Properties predicted by machine learning (not simulated directly):

Formula; Symmetry; Functional; Shear elastic modulus [GPa]
Ti3VAs2C2; Immm; ML-DFT-r2SCAN; 117